Neural-network predictions (not first-principles results):

When RbNa2Ga4Th6N13 in P-3m1 is calculated with ML-DFT (r2SCAN), the rigidity modulus is 50 GPa.
When Mo (110)/Ta2O5 (100) is calculated with ML-r²SCAN+rVV10 with HSE06 band edges, the n-type SBH is 1.03 eV.
We ran an ML model of a dielectric-dependent hybrid with spin–orbit coupling on the junction between NaTaO3 and K0.5Na0.5Nb0.5Sb0.5O3, pseudomorphic on GdScO3(001) (remark: this method failed a lab check) and found that its conduction band discontinuity ΔE_c (positive if higher in the second layer) is 0.19 eV.
We ran ML-DFT (r2SCAN) on BaLa2PtAu2Al3 in Amm2 and found that its rigidity modulus is 25.8 GPa.
When Lu3Si5 on In2AsP(001) is calculated with ML-DFT (r2SCAN), the interfacial energy is 0.09 J/m².
When Sn2OsO6 in Pbcn is calculated with ML-hybrid DFT (HSE06) (remark: without LO-TO splitting), the highest-frequency Γ mode without LO–TO splitting is 788 cm⁻¹.
When As and Fe on each other's sites in BaFe2(AsO4)2 in R-3 (charge: 0) is calculated with ML-r²SCAN+U, the energy cost of swapping two nearby atoms is 3.41 eV.
When the (0001) surface of CaRu2O6 in P-31m (from the bulk band edges) is calculated with ML-DFT (r2SCAN), the ionization potential is 6.69 eV.
When the BeSiN2 (010) [Pna21]/YScO3 (001) [Pnma] interface, lattice match 4 is calculated with ML-r²SCAN+rVV10 (remark: this method failed a lab check), the W_sep is 2.93 J/m².
We ran ML-r²SCAN and HSE06 on BaSrCuMoO6 in P-1 and found that its high-frequency dielectric constant is 4.69.
We ran ML-hybrid DFT (HSE06) on amorphous Si12As8Se80 (at.%) (remark: a learned potential made the glass) and found that its estimated E_g (without band tails) is 2.39 eV.
When Ga2O3 (100) [C2/m] covered by Bi2TeO6 (110) [Cmce] is calculated with ML-r²SCAN+rVV10 with HSE06 band edges, the valence band discontinuity ΔE_v (positive if higher in the film) is 0.44 eV.